Estimates, from a fitted model

Columns: ML-estimated band-gap energy [eV]; ML-estimated static dielectric constant
Cs₆Ni₉Ag₈GeS₁₈: 1.31 10.2
K4ZnTe0.9W2.1O12: 3.75 15.7
In₀.₂₅Ga₀.₇₅P: 2.21 11.5
K2In2OS3: 2.96 9.0
Mg2SbN3: 2.76 9.3
RbCl0.7Br0.3: 7.57 4.81
BaSiHgSe₄: 2.71 12.3
Cs₅Cu₃I₂F₆: 3.32 6.5
ScTa2PO5: 1.29 31.7
InSb0.1P0.9: 1.12 13.5
Zn₂.₈In₀.₂As₄: 0.95 19.3
CaLi(ReO₄)₃: 3.87 7.3
copper antimony ditelluride (CuSbTe₂): 0.56 33.9
Cu₁₀Hg₂Sb₃.₄B₀.₆S₁₃: 1.37 16.5
Ca₀.₉₅La₂Cd₀.₀₅S₄: 2.72 20.7
Cd₃(PSe₄)₂: 2.19 11.6
Cd₅.₉Zn₀.₁P₇: 1.09 17.6
In₂Bi₃Te₇I: 0.63 65
Ba3WO5F2: 3.87 14.4
CsZrAgSe₃: 1.13 43.6
Cs₃La₂Yb₅Zr₆S₂₄: 1.57 25.0
orthorhombic Rb₄LiIO₆ (No. 61): 3.30 8.4
Cd₃AgAsS₆: 2.08 10.7
Ba0.05Ca0.95I2O6: 4.44 8.3
orthorhombic KPr₂Ag₃Te₅ (No. 63): 1.23 16.2
CeMn2NdN8: 1.40 19.1
Ag₂CdSn₀.₉₉Eu₀.₀₁S₄: 1.84 9.1
K₃Ga₃As₇S₂₀: 2.50 10.8
SnSe₁.₁₄S₀.₈₆: 1.54 15.7
Sn₀.₂Ge₀.₈S₂: 3.14 8.4
ZrCdSb₂O₈: 3.68 16.0
CuInSe₀.₀₁Te₁.₉₉: 0.97 12.4